Estimated by a model fitted to DFT

{"formula": "film of Fm3̄m Pt(111) on Fm3̄m Ar(100)", "xc": "surrogate r²SCAN+rVV10", "remark": "this method failed a lab check: work of separation", "work of separation per unit area [J/m2]": 0.23}
{"formula": "film of P6₃/mmc SrIn₂P₂(0001) on I4/mmm Ba₂HfS₄(001)", "xc": "surrogate r²SCAN+rVV10", "work of separation per unit area [J/m2]": 0.87}
{"formula": "film of P6₃/mmc Zr(0001) on F4̄3m AlSb(111)A", "xc": "surrogate r²SCAN+rVV10", "remark": "this method failed a lab check: work of separation", "work of separation per unit area [J/m2]": 2.44}
{"formula": "film of Pnma NiGe(001) on F4̄3m NiMnSb(111)", "xc": "surrogate r²SCAN+rVV10", "work of separation per unit area [J/m2]": 2.83}
{"formula": "film of I4/mmm In(001) on R3̄m YOF(0001)", "xc": "surrogate r²SCAN+rVV10", "remark": "this method failed a lab check: work of separation", "work of separation per unit area [J/m2]": 0.28}
{"formula": "film of Im3̄m Mo(111) on R32 Ni₃S₂(011̄2)", "xc": "surrogate r²SCAN+rVV10", "work of separation per unit area [J/m2]": 4.18}
{"formula": "film of I4/mcm W₂B(001) on Fd3̄m SrPd₂(100)", "xc": "surrogate r²SCAN+rVV10", "work of separation per unit area [J/m2]": 3.57}
{"formula": "Pm-3m ThTe(111) on Fd-3m NdPt2(111)", "xc": "surrogate r²SCAN+rVV10", "work of separation per unit area [J/m2]": 3.55}
{"formula": "Mo₂C(101) with a Na(110) overlayer", "xc": "surrogate r²SCAN+rVV10", "remark": "this method has passed no lab check, and failed one on pairs that react", "interface separation energy [J/m2]": 1.42}
{"formula": "film of P6₃/mmc Ta₂AlC(0001) on R3̄c IrF₃(011̄2)", "xc": "surrogate r²SCAN+rVV10", "remark": "this method failed a lab check: work of separation", "work of separation per unit area [J/m2]": 3.38}
{"formula": "film of P6/mmm TiB₂(0001) on Pm3̄m PrB₆(111)", "xc": "surrogate r²SCAN+rVV10", "work of separation per unit area [J/m2]": 4.26}
{"formula": "film of P6₃/mmc Ta₂AlC(0001) on F4̄3m InSb(100)", "xc": "surrogate r²SCAN+rVV10", "remark": "this method failed a lab check: work of separation", "work of separation per unit area [J/m2]": 2.74}
{"formula": "film of Fm3̄m Ca(100) on Cmce Ga(111)", "xc": "surrogate r²SCAN+rVV10", "work of separation per unit area [J/m2]": 2.12}
{"formula": "P4/mbm KAlF4(001) on P-421m BaS3(001)", "xc": "surrogate r²SCAN+rVV10", "work of separation per unit area [J/m2]": 0.17}
{"formula": "film of F4̄3m CdSe(111)A on F4̄3m InAs(111)A", "xc": "surrogate r²SCAN+rVV10", "work of separation per unit area [J/m2]": 0.83}
{"formula": "film of I4/mmm K₂MgH₄(001) on F4̄3m CdTe(100)", "xc": "surrogate r²SCAN+rVV10", "work of separation per unit area [J/m2]": 0.45}